Approximate values from a learned model for materials that may not exist:

Formula  Method  Remark  Result
melt-quenched amorphous Ge₀.₁₈Si₀.₁₇As₀.₁₉Se₀.₄₆  ML-HSE06  a learned potential made the glass  predicted gap without tail states 2.1 eV
melt-quenched amorphous Si₀.₅₇Mg₀.₁₈Al₀.₁₄La₀.₁₁O₁.₆₉₅  ML-HSE06  a learned potential made the glass  predicted band gap (tail states included) 5.6 eV
melt-quenched amorphous silicon tantalum oxynitride (Ta/(Si+Ta) = 0.47, N/(N+O) = 0.24)  ML-r2SCAN  a learned potential made the glass  predicted band gap (tail states included) 2.6 eV
melt-quenched amorphous tantalum silicon aluminum oxynitride (Si/(Ta+Si+Al) = 0.32, Al/(Ta+Si+Al) = 0.14, N/(N+O) = 0.31)  ML-HSE06  a learned potential made the glass  predicted band gap (tail states included) 3.4 eV
melt-quenched amorphous lanthanum silicon aluminum oxynitride (Si/(La+Si+Al) = 0.37, Al/(La+Si+Al) = 0.24, N/(N+O) = 0.21)  ML-HSE06  a learned potential made the glass  predicted band gap (tail states included) 4.3 eV
melt-quenched amorphous Ga₀.₆Ta₀.₂Y₀.₂O₁.₇  ML-HSE06  a learned potential made the glass  predicted band gap (tail states included) 4.7 eV
melt-quenched amorphous Ga₀.₂₃Ge₀.₂₃Te₀.₅₄  ML-HSE06  a learned potential made the glass  predicted gap without tail states 1.5 eV
melt-quenched amorphous Ge₀.₂₂Te₀.₆₂Se₀.₁₆  ML-r²SCAN+D3  a learned potential made the glass  predicted gap without tail states 1.0 eV
amorphous Ti68Sc23Si9 oxide  ML-HSE06  a learned potential made the glass  predicted band gap (tail states included) 4.0 eV
melt-quenched amorphous As₀.₂Te₀.₁₉Se₀.₆₁  ML-HSE06  a learned potential made the glass  predicted gap without tail states 1.8 eV
melt-quenched amorphous Si₀.₆₉Ta₀.₂₆Y₀.₀₅O₂.₁₀₅  ML-r2SCAN  a learned potential made the glass  predicted band gap (tail states included) 4.1 eV
amorphous Y43Mg30Si21Ti6 oxide  ML-HSE06  a learned potential made the glass  predicted band gap (tail states included) 4.9 eV
melt-quenched amorphous Si₀.₅₉Sc₀.₃₃La₀.₀₈O₁.₇₉₅  ML-r2SCAN  a learned potential made the glass  predicted band gap (tail states included) 4.3 eV
amorphous Sc60Si40 oxynitride with 5% N  ML-r2SCAN  a learned potential made the glass  predicted band gap (tail states included) 3.8 eV
melt-quenched amorphous Al₀.₁₄Ga₀.₀₈Se₀.₇₈  ML-HSE06  a learned potential made the glass  predicted gap without tail states 2.0 eV
melt-quenched amorphous Al₀.₆₂La₀.₃₁Si₀.₀₇O₁.₅₃₅  ML-HSE06  a learned potential made the glass  predicted band gap (tail states included) 5.3 eV